- Fe2CoNi(100) slab (Fm-3m, No. 225): ML-RPBE adsorption energy of atomic hydrogen at the GGA-RPBE level -0.39 eV
- BaV3O8(20-1) slab (Cm, No. 8): an ML model of the study of adsorption in HSE06 (starting from r2SCAN's structures) ΔE_ads(CO) at the HSE06 level -0.25 eV
- TbCa2GeN (Cmcm), (112) surface: ML-RPBE E_ads of CH3 (RPBE) 0.16 eV
- LaMgNTe(001) slab (P4/nmm, No. 129): an ML model of the study of adsorption in HSE06 (starting from r2SCAN's structures) ΔE_ads(CO) at the HSE06 level -0.42 eV
- TaMn8SnC2(113) slab (P-4m2, No. 115): an ML model of the study of adsorption in HSE06+D4 (starting from r2SCAN's structures) E_ads(H) from HSE06+D4 -0.92 eV
- NdV2Ge4(112) slab (P4/nbm, No. 125): ML-RPBE adsorption energy of atomic nitrogen at the GGA-RPBE level -0.79 eV
- ScRhSn (P-62m), (11-21) surface: ML-RPBE adsorption energy of atomic hydrogen at the GGA-RPBE level -0.45 eV
- Sc3Ti6V3Zn2C8(101) slab (Pnma, No. 62): an ML model of the study of adsorption in HSE06 (starting from r2SCAN's structures) HSE06 adsorption energy of H -1.30 eV
- ScTiNb2O3N (P21/m), (001) surface: ML-RPBE adsorption energy of atomic oxygen at the GGA-RPBE level -0.92 eV
- LiSmSi (P4/nmm), (100) surface: an ML model of the study of adsorption in HSE06+D4 (starting from r2SCAN's structures) E_ads(Cl) from HSE06+D4 -2.70 eV
- CoZn2Ga(010) slab (Cmmm, No. 65): ML-RPBE adsorption energy of atomic hydrogen at the GGA-RPBE level -0.05 eV
- Ca2Co(101) slab (Pnma, No. 62): ML-RPBE E_ads of CO (RPBE) -1.55 eV
- Ag2CuSnTe3S(010) slab (Cm, No. 8): ML-RPBE adsorption energy of atomic hydrogen at the GGA-RPBE level 0.09 eV
- Y3SiTe2(01-14) slab (P-3m1, No. 164): ML-r2SCAN meta-GGA *HCOO adsorption energy ΔE from r2SCAN -3.07 eV
- La13HfGe7Se7(3-1-24) slab (R3, No. 146): ML-r2SCAN meta-GGA r²SCAN ΔE_ads(H) -0.38 eV
- CPdTe2(010) slab (Pmc21, No. 26): ML-r2SCAN meta-GGA *NH3 adsorption energy ΔE from r2SCAN -0.45 eV
- Mg2Sn5Sb3Pd7 (Pc), (11-1) surface: ML-RPBE E_ads of CH3 (RPBE) 0.76 eV
- ZnFe5Sn3 (P-31m), (0001) surface: an ML model of the study of adsorption in HSE06 (starting from r2SCAN's structures) HSE06 adsorption energy of S -1.04 eV
- Fe5B3(102) slab (I4/mcm, No. 140): an ML model of the study of adsorption in HSE06+D4 (starting from r2SCAN's structures) E_ads(H) from HSE06+D4 -0.81 eV
- RuTiSb(210) slab (Pnma, No. 62): an ML model of the study of adsorption in HSE06 (starting from r2SCAN's structures) HSE06 adsorption energy of H -0.89 eV
- VCu3O4 (Pm-3n), (110) surface: ML-RPBE adsorption energy of atomic oxygen at the GGA-RPBE level 2.03 eV
- Y8P4Se3(20-1) slab (C2/m, No. 12): an ML model of the study of adsorption in HSE06 (starting from r2SCAN's structures) HSE06 adsorption energy of H -0.69 eV
- Al3AuSe2(103) slab (Immm, No. 71): ML-RPBE adsorption energy of atomic hydrogen at the GGA-RPBE level -0.09 eV
- Y6RuIn2(001) slab (Pmm2, No. 25): ML-RPBE E_ads of CO (RPBE) -2.22 eV
- LaNiNpO6(10-10) slab (P-31c, No. 163): an ML model of the study of adsorption in HSE06 (starting from r2SCAN's structures) HSE06 adsorption energy of S 0.61 eV
- Pr2Lu2AtI3O4(101) slab (C2221, No. 20): ML-RPBE E_ads of CO (RPBE) -0.40 eV
- Co5In4Si (P4/mmm), (105) surface: ML-r2SCAN meta-GGA r²SCAN ΔE_ads(O) -0.37 eV
- TaRh7 (Pmmm), (111) surface: ML-RPBE adsorption energy of atomic oxygen at the GGA-RPBE level -0.35 eV
- NbGaSi(131) slab (Cmcm, No. 63): ML-RPBE adsorption energy of atomic hydrogen at the GGA-RPBE level -0.17 eV
- LiCa2Au3(01-12) slab (R-3m, No. 166): ML-RPBE adsorption energy of atomic hydrogen at the GGA-RPBE level -0.15 eV
- ScCoBe3(0001) slab (P-6m2, No. 187): ML-RPBE E_ads of OH (RPBE) -1.95 eV
- AgNi5Te (P4/mmm), (001) surface: an ML model of the study of adsorption in HSE06 (starting from r2SCAN's structures) HSE06 adsorption energy of C 2.84 eV